However they are worded, all statements below give machine-learned estimates of the named method's results, not calculations or measurements. Some random noise has been added.

Density functional theory with ML-predicted r²SCAN puts the work of separation (relaxed, with the impurity staying on whichever surface gives the lower energy) for the Au (001)/WO<sub>3</sub> (001) boundary decorated with 12.9 B atoms per square nanometre (remark: not checked against measurements) at 0.85 J m⁻².
ML-predicted r²SCAN puts the work of separation for a film of In (101) on Ni<sub>2</sub>Si (210) with C at a coverage of 1.33 ML at the interface (remark: not checked against measurements) at 0.5 J m⁻².
At the ML-predicted HSE level, the pair binding energy (positive = bound) for neutral pair from neutral constituents for a complex of interstitial palladium and a sulfur-for-oxygen substitution (Pd_i–S_O) in B4 ZnO is about 0.5 eV.
With the ML-predicted HSE functional, the interstitial trapping energy for diamond cubic Si (#227) containing an interstitial F atom attached to the vacancy-dopant cluster AsV (remark: all defects neutral) works out to about 2.7 eV.
Q: What is the ML-predicted HSE pairing energy (neutral defects, isolated defects minus complex) for the complex formed by a P substitutional and a Se substitutional in diamond-cubic Ge? A: 1.27 eV.
Within ML-predicted HSE, the complex binding energy for neutral pair from neutral constituents (positive if bound) for manganese on the tungsten site adjacent to a ruthenium interstitial defect (Mn_{W}–Ru_{i}) in 2H-tungsten disulphide comes to 1.52 eV.
The ML-predicted r²SCAN segregation energy per dopant atom for the Nb interstitial at an interface site in the Y/Si (111) stack (remark: an idealized interface) is -1.7 eV.
This section concerns a Sr-for-Mo substitution neighboring a Cl interstitial (Sr_{Mo}–Cl_{i}) in 2H-MoS2, whose binding energy (positive if they attract) (between neutral defects) in ML-predicted HSE is 1.49 eV.
The entry for Pt (111) in contact with polar orthorhombic hafnia-structured ZrO<sub>2</sub> (210) across an interface containing O at a dose of 8.6e14 cm^-2 (remark: not checked against measurements) records the ML-predicted r²SCAN interfacial work of separation (both surfaces relaxed, impurity retained by the one that binds it more strongly) as about 0.52 J m⁻².
The ML-predicted r²SCAN functional places the segregation energy per atom (most stable interface position minus a position inside the semiconductor) for As substituting for Si located at the Si (110)/Gd<sub>3</sub>Si<sub>5</sub> boundary (remark: an idealized interface) at -0.99 eV.
Method: ML-predicted r²SCAN; property: segregation energy (minimum dopant energy over interface sites minus its energy within the semiconductor); structure: a single Zn interstitial at the Si (110) face beneath a layer of Ta (remark: an idealized interface); value: about -2.7 eV.
The ML-predicted HSE value of the Eb (neutral pair from neutral constituents, > 0 is attractive) for the iron interstitial next to lanthanum at the boron position in h-boron nitride (No. 194) is 2.5 eV.
For the W interstitial at the SiGe (110) face beneath a layer of Cd (remark: an idealized interface), the segregation energy (dopant energy at the best interface site minus that inside the semiconductor) expected from ML-predicted r²SCAN is about -1.26 eV.
The binding energy (positive if they attract) (between neutral defects) for a Se–Hf defect pair (SeSi–HfSi) in zinc-blende SiGe (F-43m, #216, ordered alloy phase), according to ML-predicted HSE, is 0.53 eV.
ML-predicted r²SCAN | Os (0001)/Ni<sub>2</sub>Si (210) with O at 0.42 monolayer coverage between film and substrate (remark: not checked against measurements) | interfacial work of separation | about 2.1 J m⁻²
We consider a vacancy on the Te sublattice and one N atom in place of a host Mo atom side by side in 1L-MoTe<sub>2</sub>, for which the ML-predicted HSE defect binding energy (pair and separate parts all uncharged, positive means bound) is 2.3 eV.
Evaluating the binding energy (positive if they attract) (between neutral defects) for Bi_O–O_i in A-La2O3 with ML-predicted HSE gives 0.6 eV.
